Surrogate-model predictions

{"compound": "Zr5Si3(10-10) (P6_3/mcm) on PbTiO3(110) (Pm-3m)", "method": "estimated r2SCAN+rVV10", "remark": "this method failed a lab check: work of separation", "work of separation per unit area [J m-2]": 3.2}
{"compound": "Cu3Sn(100) (Pmmn) on SnO2(101) (P4_2/mnm)", "method": "estimated r2SCAN+rVV10", "remark": "this method failed a lab check: work of separation", "work of separation per unit area [J m-2]": 1.67}
{"compound": "TaB2(10-11) (P6/mmm) on SrMg2As2(0001) (P-3m1)", "method": "estimated r2SCAN+rVV10", "remark": "this method failed a lab check: work of separation", "work of separation per unit area [J m-2]": 1.22}
{"compound": "Pnma Ir3Si4(100) on P63/mmc AlTi4N3(0001)", "method": "estimated r2SCAN+rVV10", "work of separation per unit area [J m-2]": 4.61}
{"compound": "Ag2SeO4(001) (Fddd) on Se(10-10) (P3_121)", "method": "estimated r2SCAN+rVV10", "work of separation per unit area [J m-2]": 0.43}
{"compound": "MnAs(10-10) (P6_3/mmc) on IrGe(001) (Pnma)", "method": "estimated r2SCAN+rVV10", "work of separation per unit area [J m-2]": 2.62}
{"compound": "NbO(100) (Pm-3m) on AgGaSe2(101) (I-42d)", "method": "estimated r2SCAN+rVV10", "remark": "this method failed a lab check: work of separation", "work of separation per unit area [J m-2]": 2.18}
{"compound": "WB(001) (I4_1/amd) on ZnP2(001) (P4_32_12)", "method": "estimated r2SCAN+rVV10", "remark": "this method failed a lab check: work of separation", "work of separation per unit area [J m-2]": 1.79}
{"compound": "Ga(010) on PbF2(111) (fluorite structure)", "method": "estimated r2SCAN+rVV10", "remark": "this method failed a lab check: a work of adhesion's change between two substrates", "interface separation energy [J m-2]": 0.79}
{"compound": "P63mc InN(10-10) on F-43m BeTe(100)", "method": "estimated r2SCAN+rVV10", "work of separation per unit area [J m-2]": 2.07}
{"compound": "InTe(100) (Fm-3m) on Co2MnAl(110) (Fm-3m)", "method": "estimated r2SCAN+rVV10", "work of separation per unit area [J m-2]": 1.61}
{"compound": "R-3m PtTe(0001) on I-42d AgGaSe2(101)", "method": "estimated r2SCAN+rVV10", "remark": "this method failed a lab check: work of separation", "work of separation per unit area [J m-2]": 0.4}
{"compound": "Mo2N(001) (I4_1/amd) on Zn(0001) (P6_3/mmc)", "method": "estimated r2SCAN+rVV10", "work of separation per unit area [J m-2]": 2.28}
{"compound": "Ti5Te4(110) (I4/m) on Gd2BiO2(101) (I4/mmm)", "method": "estimated r2SCAN+rVV10", "work of separation per unit area [J m-2]": 1.39}
{"compound": "CuAu(110) (P4/mmm) on ThRh3(100) (Pm-3m)", "method": "estimated r2SCAN+rVV10", "work of separation per unit area [J m-2]": 3.52}
{"compound": "Fd-3m YPt2(111) on Cmcm InBr(010)", "method": "estimated r2SCAN+rVV10", "remark": "this method failed a lab check: work of separation", "work of separation per unit area [J m-2]": 1.53}
{"compound": "SrY2O4(001) (Pnma) on Pb3O4(100) (Pbam)", "method": "estimated r2SCAN+rVV10", "work of separation per unit area [J m-2]": 1.67}
{"compound": "ScNi2(110) (Fd-3m) on Ca3BiN(100) (Pm-3m)", "method": "estimated r2SCAN+rVV10", "remark": "this method failed a lab check: work of separation", "work of separation per unit area [J m-2]": 1.84}
{"compound": "Im-3m Cs(110) on R-3m PdCoO2(01-12)", "method": "estimated r2SCAN+rVV10", "work of separation per unit area [J m-2]": 1.12}
{"compound": "UO3(100) (Pm-3m) on BaMoO4(001) (I4_1/a)", "method": "estimated r2SCAN+rVV10", "work of separation per unit area [J m-2]": 1.05}
{"compound": "Pt3Si(110) (C2/m) on SnO2(101) (P4_2/mnm)", "method": "estimated r2SCAN+rVV10", "remark": "this method failed a lab check: work of separation", "work of separation per unit area [J m-2]": 2.38}
{"compound": "ZrO2(111) (Fm-3m) on InN(0001)B (P6_3mc)", "method": "estimated r2SCAN+rVV10", "work of separation per unit area [J m-2]": 2.27}
{"compound": "Fm-3m NaF(100) on I-42d MgGeAs2(110)", "method": "estimated r2SCAN+rVV10", "work of separation per unit area [J m-2]": 0.29}
{"compound": "WSi2(001) (I4/mmm) on Fe2B(211) (I4/mcm)", "method": "estimated r2SCAN+rVV10", "work of separation per unit area [J m-2]": 4.04}
{"compound": "Pnnm NiSb2(101) on P-3m1 SnS2(0001)", "method": "estimated r2SCAN+rVV10", "remark": "this method failed a lab check: work of separation", "work of separation per unit area [J m-2]": 0.29}
{"compound": "La10Si8O3(10-10) (P6/mmm) on YAg(100) (Pm-3m)", "method": "estimated r2SCAN+rVV10", "work of separation per unit area [J m-2]": 1.92}
{"compound": "Cu3TaS4(110) (P-43m) on Sr2Ta2O7(010) (Cmcm)", "method": "estimated r2SCAN+rVV10", "work of separation per unit area [J m-2]": 0.72}
{"compound": "Ni(001) bonded to Mo-terminated Mo2B(001) (CuAl2 structure)", "method": "estimated r2SCAN+rVV10", "remark": "this method has passed no lab check, and failed one on pairs that react", "interface separation energy [J m-2]": 4.84}
{"compound": "W5Si3(101) (I4/mcm) on Nb(110) (Im-3m)", "method": "estimated r2SCAN+rVV10", "work of separation per unit area [J m-2]": 4.54}
{"compound": "LaS(100) (Fm-3m) on FeCo(110) (Pm-3m)", "method": "estimated r2SCAN+rVV10", "work of separation per unit area [J m-2]": 1.73}
{"compound": "Ag(100) (Fm-3m) on AlGaAs2(112) (P-4m2) [zincblende (110)]", "method": "estimated r2SCAN+rVV10", "remark": "this method failed a lab check: work of separation", "work of separation per unit area [J m-2]": 1.17}
{"compound": "Sr2SnS4(010) (Ama2) on Cu3TaTe4(110) (P-43m)", "method": "estimated r2SCAN+rVV10", "work of separation per unit area [J m-2]": 0.63}